Neural-network predictions for possibly hypothetical materials (not simulated directly):

Mo3Co3B2 (space group P21), (001) surface
functional: ML-r2SCAN
surface energy σ: 3.15 J/m²

P63/mmc RhTe(10-11) on P4/mmm MnPt(110)
functional: ML-r2SCAN+rVV10
remark: this method failed a lab check
work of separation per unit area: 2.41 J/m²

GeSbBr<sub>8</sub> (space group C2)
functional: ML-r2SCAN+rVV10
m<sub>e</sub>*: 2.34 m_0

CsNaMg2As2 (space group P4mm)
functional: ML-HSE06
predicted E<sub>g</sub>: 1.69 eV

TiCr<sub>2</sub>C<sub>2</sub> (space group Cmcm), (001) surface
functional: ML-r2SCAN
surface energy σ: 2.20 J/m²

K<sub>10</sub>CaIn<sub>8</sub>TiS<sub>20</sub> (space group P2/m)
functional: ML-HSE06
predicted E<sub>g</sub>: 1.96 eV

Ba<sub>2</sub>CdReO<sub>6</sub> (space group P2<sub>1</sub>/c)
functional: ML-r2SCAN
predicted E<sub>g</sub>: 0.10 eV

K<sub>2</sub>Rb<sub>3</sub>Ca<sub>2</sub>Ta<sub>2</sub>O<sub>8</sub>F<sub>3</sub> (space group P-1)
functional: ML-r2SCAN
electronic contribution to the dielectric constant from r2SCAN: 2.73

Sr<sub>3</sub>MgO (space group Pm-3m), (111) surface
functional: ML-r2SCAN+rVV10
vacuum work function: 3.23 eV

tetragonal SrTiN<sub>2</sub>(001)/cubic LiCl(100) stack
functional: ML-r2SCAN+rVV10 with HSE06 band edges
ΔE<sub>v</sub> (film relative to the substrate): 2.88 eV

ordered InAs<sub>0.5</sub>P<sub>0.5</sub> (space group R3m), Sc incorporated on the In sublattice (Sc<sub>In</sub>)
functional: ML-DD-RSH-CAM
remark: further charges may be stable
transition level ε(0/1-) measured from the VBM: 1.42 eV

Li<sub>3</sub>LaGd<sub>2</sub>O<sub>6</sub> (space group Fdd2)
functional: ML-r2SCAN, quasi-harmonic to first order
α<sub>V</sub>/3 at 300 K (r2SCAN): 12.9 10⁻⁶/K